Neural-network predictions

Within ML-r2SCAN meta-GGA, a neutral Ti vacancy in Mn2TiAl in I4/mmm (Ti-rich) is found to have a formation energy of 2.52 eV.

Mg2AgB3 in P-3m1 was studied in ML-r2SCAN meta-GGA, where its shear modulus equals 71 GPa.